These calculated values have been blurred a little, so none is exact.

Note on Ge on the Si site neighboring B on the Si site (Ge_Si–B_Si) in β-Si3N4: pair binding energy (neutral pair from neutral constituents, positive means attraction) with approximate HSE06 is about 0.77 eV.
According to approximate HSE06, the pair binding energy (neutral pair from neutral constituents, positive means attraction) for Au on Si's site next to Sn on Si's site in diamond cubic Si (Fd-3m) equals 0.3 eV.
When the Ga-on-Ge defect in atomic layer 5 (site 3, next to 1 Ge and 3 Si atoms) of the Si0.5Ge0.5/amorphous Ti0.50(Si,Ge)0.50 junction, sample 4 is treated with approximate r²SCAN (VASP, relaxed, k points: 6), the ΔΦBn is about 0.80 eV.
In the approximate r2SCAN description of the Al0.5Ga0.5As/GaAs(001) heterojunction with an interfacial Sb_As defect (1.56×10¹⁴ atoms/cm²), the shift of the VBO and CBO (Al0.5Ga0.5As − GaAs) is 0.0 eV.
For the Ga-doped a-Ti0.33Si0.67/Si contact (sample 4, dopant on Si site 2 in plane 2, with 4 Si neighbors), the ΔΦBn at the approximate HSE06 (VASP, unrelaxed, k points: 2) level of theory is about 0.63 eV.
For diffusion of Al-site vanadium via Al vacancies in Al, the approximate r2SCAN E_f^vac is about 0.49 eV.
Within the approximate r2SCAN approximation, the metastable (+1/0) donor level above the valence band for a missing O atom neighboring Li on the Zn site (v_O–Li_Zn) in ZnO takes the value 1.39 eV.
Here the (+1/0) donor level above the valence band for Mn on the Al site (Mn_Al) in AlN is given by approximate HSE06 as about 1.54 eV.
For the VBO (Ge relative to Si) for the Ge/Si(111) heterojunction, the approximate HSE06 value is about 1.33 eV.
The VBO (HfS3 relative to PbO) that approximate r²SCAN+rVV10 with HSE06 band edges assigns to a vertical PbO/HfS3 heterostructure of monolayers (remark: this method failed a lab check: barrier for holes) is about -0.96 eV.
For a Σ5(310) grain boundary in Mo with O at interstitial site 1, C at interstitial site 3 and substitutional C at the tight site, the approximate LDA (Quantum ESPRESSO, on a learned potential's structure) E_seg per defect is about -1.92 eV.
